formula; symmetry; system; functional; remark; result
Cs₃BAs₂; C2/c; -; ML-r2SCAN+rVV10; -; bulk elastic modulus 16.1 GPa
Pb(XeF₂)₃(AsF₆)₂; C2; -; ML-r2SCAN+rVV10; -; average electron effective mass 2.11 m_e
Sn(100)/GeO₂(100) (rutile structure); -; -; ML-r2SCAN+rVV10 with HSE06 band edges; -; n-type SBH -0.30 eV
Ge₀.₈₇₅Sn₀.₁₂₅/In₀.₅Al₀.₅As₀.₈₁₂₅P₀.₁₈₇₅ heterojunction, (001) orientation, at the in-plane lattice constant of GaAs; -; -; ML-HSE06 + SOC; this method failed a lab check; conduction band offset (second layer relative to the first layer) 0.28 eV
YOCl; P21/c; interstitial Cl, in the growth that favours it most; ML-r2SCAN with HSE06 band edges; further charges may be stable; formation energy ΔEf with the Fermi level at the center of the bandgap 2.08 eV
Ca₄ScN₃; R3̄m; neutral missing N atom (v_{N}), N-rich conditions; ML-r2SCAN meta-GGA; -; defect formation enthalpy ΔHf 3.39 eV
Fd3̄m ZnGa₂O₄(100)/I4/mcm SrS₂(112); -; -; ML-r2SCAN+rVV10; this method failed a lab check; W_sep 1.69 J/m^2
Ni₃Ag₆Ir₈O₇; P3̄m1; (0001) surface plane; ML-r2SCAN meta-GGA; -; E_vac − EF 5.91 eV
Hf₁₀PdGe₇; P3̄1m; -; ML-r2SCAN meta-GGA; -; E_form -0.76 eV/atom
SiO₂–BaO–GeO₂ glass (67 mol% SiO₂, 24 mol% BaO, 9 mol% GeO₂); -; -; ML-r2SCAN+rVV10; a learned potential made the glass; E_form -2.96 eV/atom
Sr4Ca5La; P4/mmm; -; ML-r2SCAN meta-GGA; -; estimated E_gap 0.00 eV
monolayer GeS on WSi2(110); -; -; ML-r2SCAN+rVV10 with HSE06 band edges; this method failed a lab check; n-type SBH 0.89 eV